Properties predicted by machine learning for real and hypothetical materials (not simulated directly)

ML-DFT (r2SCAN) gives the neutral Si vacancy in PaNbSi2 in Pnma (Si-rich limit) a defect formation enthalpy ΔHf of 2.38 eV. ML-HSE06 with spin-orbit coupling where it matters, over all directions gives Al(BrO3)3 in P63 a me* of 1.62 m_e.